Estimated by a model fitted to DFT

HfN(100) [Fm3̄m]/SrIn₂O₄(001) [Pnma] interface
functional: surrogate r2SCAN+rVV10
remark: this method failed a lab check: work of separation
work of separation W_sep: 2.8 J/m2

CdSe(0001)A [P6₃mc]/BN(0001) [P6₃/mmc] interface
functional: surrogate r2SCAN+rVV10
work of separation W_sep: 0.21 J/m2